All values below are estimates from a machine-learned model of what the named method would give, not calculations or measurements. Some random noise has been added.

Our ML-estimated DFT-HSE06 estimate of the binding energy E_b (neutral pair from neutral constituents, positive if bound) for B on Si's site next to Ba on Ge's site in zinc-blende SiGe (F-43m, an ordered alloy) is 0.88 eV.
The ML-estimated DFT-HSE06 functional places the interstitial trapping energy (energy before capture minus energy after, neutral charge states throughout) for the defect in silicon made by adding an extra Mn atom between lattice sites to a complex of one vacancy and three C on adjoining lattice sites at about 2.48 eV.
Using ML-estimated DFT-HSE06, we find that the vacancy-dopant cluster binding energy (amount by which the neutral cluster lies below all its isolated neutral parts) for a vacancy whose nearest neighbours include two In and one C in diamond cubic Si (Fd-3m) is about 3.76 eV.
The value we adopt for the ML-estimated DFT-HSE06 complex binding energy (neutral defects, positive means attraction) of interstitial Cl next to interstitial Cu in diamond cubic Si (Fd-3m) is -0.27 eV.
